A fitted model's guesses for known or invented materials.

With ML-r²SCAN, we obtain for TlCrF₄ [C2/c, #15] an electron effective mass of 1.95 mₑ.
Calculations on BiNbF₁₀ [P-1, #2] with ML-r2SCAN+rVV10 yield an electron effective mass of 1.97 mₑ.
With ML-r2SCAN+rVV10, we obtain for Si₉Mo₇RuS₂₈ [P-1, #2] an electron effective mass of 2.9 mₑ.
Calculations on Cs₅RbH₆ [P6₃/mmc, #194] with ML-r2SCAN+rVV10 yield an electron effective mass of 0.59 mₑ.
With ML-r2SCAN+rVV10, we obtain for BaSrCa₂Sb₂O [I4mm, #107] an electron effective mass of 0.230 mₑ.
With ML-r2SCAN+U, we obtain for Ni₃Al₂MoO₉ [P-3m1, #164] an electron effective mass of 2.16 mₑ.
With ML-r²SCAN, we obtain for Fr2MnH5 [I4mm] an electron effective mass of 1.64 mₑ.
With ML-r2SCAN+U, we obtain for Cu₂NiTeO₆ [Ibca, #73] an electron effective mass of 6.4 mₑ.